crystal  symmetry  method  estimated bandgap energy [eV]
C15H12FN3O  P2_1  ML-HSE06  3.86